Machine-learning estimates, not calculations

## cubic CuBr (111)A/hexagonal CdS (0001)B interface
estimated r2SCAN+rVV10 results
work of separation: 1.26 J/m^2

## Fm-3m YSb(100) on Pm-3m Ti3InN(110)
estimated r2SCAN+rVV10 results
work of separation: 2.37 J/m^2

## TiSi₂ (001) [Fddd]/cubic CsPbBr₃ (100) interface
estimated r2SCAN+rVV10 results
remark: this method failed a lab check: work of separation
work of separation: 1 J/m^2

## cubic Cs (111)/trigonal SrZn₂As₂ (0001) interface
estimated r2SCAN+rVV10 results
remark: this method failed a lab check: work of separation
work of separation: 0.53 J/m^2

## tetragonal Fe₂B (001)/cubic TmTl (100) interface
estimated r2SCAN+rVV10 results
work of separation: 4.15 J/m^2

## I-42d MgSiAs2(001) on F-43m InAs(100)
estimated r2SCAN+rVV10 results
work of separation: 2.67 J/m^2

## Pm-3m PrMg(100) on Pm-3m TaIr3(111)
estimated r2SCAN+rVV10 results
work of separation: 3.49 J/m^2

## cubic LuS (100)/orthorhombic SrSn (010) interface
estimated r2SCAN+rVV10 results
work of separation: 0.61 J/m^2